Estimates, from a fitted model

# ML-estimated band gap [eV]; ML-estimated enthalpy of formation [eV/atom]; ML-estimated modulus of elasticity [GPa]
SrV5.52Sb0.48O15 is 1.57 -2.5 85
lead copper tungsten oxide (Pb2CuWO6) is 2.17 -1.6 92
BeCdSn2As4 is 0.76 -0.17 81
hafnium manganese selenide (Hf0.6Mn0.4Se2) is 0.89 -1.1 50
GdBi2O4F is 2.67 -2.3 104
Ba7Au3O9F5 is 2.59 -2.5 80
zinc selenide (Zn3Se4) is 1.83 -0.67 62
BaNd2PdS5 is 1.50 -2.0 85
Na0.3K0.7V2I3O13 is 2.35 -1.2 49.5
europium yttrium selenide (Eu2.2Y0.8Se4) is 1.34 -2.1 69
gadolinium yttrium sulfide (GdY7S12) is 2.43 -2.4 87
Sr2C is 1.26 -0.01 37.8
cesium titanium tungsten oxide (CsTi0.08W1.92O6) is 2.99 -2.3 116
niobium copper sulfide (NbCuS3) [Pnma] is 1.05 -0.9 59
zinc manganese oxide (Zn3Mn3O10) is 1.98 -1.8 164
europium lanthanum cobalt sulfide (EuLa2CoS5) is 1.06 -2.0 86